compound	theory	remark	n-type Schottky barrier [eV]
Zn(10-10)/1L phosphorene	ML-r2SCAN+rVV10 with HSE06 band edges	this method failed a lab check	0.39